Properties predicted by machine learning for real and hypothetical materials (not calculations).

ML-r2SCAN+rVV10 predicts that monoclinic AlAsS4 (P21/c) has a splitting of the top two valence bands of 0.150 eV.
ML-r2SCAN+rVV10 predicts that cubic CsPaTe3 (Pm-3m) has a splitting of the top two valence bands of 0.002 eV.
ML-r2SCAN+rVV10 predicts that rhombohedral Ag2ZrCl6 (R-3) has a splitting of the top two valence bands of 0.002 eV.
ML-r²SCAN predicts that tetragonal Tl2GeMoO8 (I-4) has a splitting of the top two valence bands of 0.010 eV.
ML-r²SCAN predicts that hexagonal NaCdCl3 (P6322) has a splitting of the top two valence bands of 0.002 eV.
ML-r²SCAN predicts that Ba2WS5 (Amm2) has a splitting of the top two valence bands of 0.483 eV.
ML-r²SCAN gives tetragonal CaLaH3F2 (P-4m2) a splitting of the top two valence bands of 1.468 eV.
ML-r²SCAN predicts that monoclinic Ga15ScO24 (C2) has a splitting of the top two valence bands of 0.006 eV.
ML-r2SCAN+rVV10 predicts that cubic Na3Bi has a splitting of the top two valence bands of 0.000 eV.
ML-r²SCAN predicts that monoclinic RbSc2NbO6 (C2/m) has a splitting of the top two valence bands of 0.086 eV.
ML-r²SCAN predicts that monoclinic CsGe8H (P2/m) has a splitting of the top two valence bands of 0.012 eV.
ML-r²SCAN predicts that orthorhombic BaZn(PtO3)Cl2 (Pnma) has a splitting of the top two valence bands of 0.002 eV.
ML-r2SCAN+rVV10 predicts that monoclinic TlNpCl5 (C2/c) has a splitting of the top two valence bands of 0.021 eV.
ML-r²SCAN predicts that La5GeS8 (I-4) has a splitting of the top two valence bands of 0.872 eV.
ML-r²SCAN gives trigonal Nd2O2S (P-3m1) a splitting of the top two valence bands of 0.002 eV.
ML-r2SCAN+rVV10 gives monoclinic BaGeO(TeO3)2 (C2) a splitting of the top two valence bands of 0.293 eV.